ML estimates for real and hypothetical materials:

We ran ML-r2SCAN+rVV10 with HSE06 band edges on hexagonal BeO(10-10) deposited on cubic LiF(100), coincidence cell 2 and found that its VBM of BeO relative to LiF is 2.1 eV.